Learned estimates of DFT results for real and hypothetical materials (not simulated directly):

ML-r2SCAN+rVV10 predicts that the (001) orthorhombic intermetallic InCa2 surface [No. 63] has a work function of 3.14 eV. ML-r2SCAN+U and HSE06 predicts that weberite Na2NiGaF7 has an electronic permittivity of 2.01. ML-r2SCAN+rVV10 predicts that Bi2SiTe5 [I4mm] has a predicted band gap of 0.00 eV. an ML model of a dielectric-dependent hybrid with spin–orbit coupling gives the AgNbO3/PbTiO3 heterojunction, strained to LaAlO3 (001) (remark: this method failed a lab check) a hole barrier from the first layer into the second of -0.20 eV. ML-r2SCAN gives hexagonal Al2(Si2O5)(SiO3)2 [No. 186] (at 300 K) an isotopically pure lattice thermal conductivity of 8.0 W/(m K). ML-r2SCAN predicts that triclinic zinc manganese bismuth oxide (Zn6Mn5Bi3O14) [No. 2] has a predicted band gap of 0.62 eV. ML-HSE06+D3 predicts that tetragonal CuB2P5 [No. 121] has a formation energy of -0.18 eV/atom. ML-DD-RSH-CAM with spin-orbit coupling gives tetragonal K8Cs3Nb2O6F9 [No. 139] a predicted band gap of 6.55 eV. ML-r2SCAN+rVV10 gives the BaCNSeCl(H2O) homobilayer (remark: this method failed a lab check) a work of separation of 0.518 J/m². ML-r2SCAN with HSE06's shift gives amorphous Al0.61Hf0.23Si0.16O1.7 (remark: a learned potential made the glass; this method failed a lab check) a predicted Tauc gap of 6.01 eV. ML-r2SCAN+rVV10 predicts that the Pb (100)/single-layer Sb2Te3 contact has a unrelaxed work of separation of 0.40 J/m². ML-r2SCAN gives a dilute N impurity in cubic Ir [No. 225] a heat of solution from its element of 2.82 eV.